Surrogate-model predictions

monoclinic ZrO2, interstitial copper beside a Fe_Zr substitution / estimated HSE06 / binding energy (positive if they attract) (Fe_Zr(-2) + Cu_i(-1) → Fe_Zr–Cu_i(-3)): 0.23 eV
wurtzite ZnO, substitutional C on the O site as a nearest neighbour of F occupying one O site / surrogate HSE06 / neutral binding energy: 1.13 eV
alpha-quartz GeO2, Be_i-H_i pair / ML-estimated HSE06 / neutral-state association energy: 2.17 eV
wurtzite BeO (P63mc), cadmium substituting for beryllium next to chlorine replacing an oxygen atom / estimated HSE06 / stabilization energy of the pair in Cd_Be(-2) + Cl_O(-1) → Cd_Be–Cl_O(-3): 1.24 eV
cubic diamond (C), B_C-Si_C complex / estimated HSE06 / binding energy with pair and constituents neutral: 0.29 eV
zinc-blende GaP, 1NN complex of substitutional Mg on the Ga site with a single Ca atom replacing Ga / ML-HSE06 / fixed-charge binding energy for Ca_Ga(-1) + Mg_Ga(-1) → Ca_Ga–Mg_Ga(-2): -0.38 eV
tetragonal SrTiO3 (I4/mcm), interstitial H atom paired with a single Y atom replacing Ti at nearest-neighbour distance / estimated HSE06 / stabilization energy of the pair in Y_Ti(-1) + H_i(+1) → Y_Ti–H_i(0): -0.1 eV
rhombohedral LaAlO3 (R-3c), complex of hafnium substituting for aluminum and a phosphorus atom occupying a lanthanum site / estimated HSE06 / reaction energy gain for Hf_Al(+1) + P_La(0) → Hf_Al–P_La(+1): 0.53 eV
zinc-blende InP, C_P-Cl_i pair / ML-HSE06 / binding energy (positive if they attract) (Fermi level at the valence band's top): 1.05 eV
zinc-blende SiC, sulfur atom occupying a carbon site next to interstitial fluorine / ML-estimated HSE06 / fixed-charge binding energy (q = +1): 1.11 eV
HfZrO4 (Pc), complex of a germanium atom occupying a zirconium site and interstitial cobalt, an ordered alloy / ML-estimated HSE06 / fixed-charge binding energy for Ge_Zr(0) + Co_i(+1) → Ge_Zr–Co_i(+1): 0.56 eV
wurtzite AlN, extra, interstitial N atom beside a Li atom occupying an Al site / ML-estimated HSE06 / stabilization energy of the pair in Li_Al(-2) + N_i(-1) → Li_Al–N_i(-3): -0.77 eV